Surrogate-model predictions

estimated r2SCAN+rVV10 predicts that LaCuO₃ (112̄0)/SrTiO₃ (110) (remark: this method failed a lab check: work of separation) has a separation work of 2.98 J/m².
estimated r2SCAN+rVV10 predicts that MoSi₂ (001)/RuGe (100) (remark: this method failed a lab check: work of separation) has a separation work of 3.73 J/m².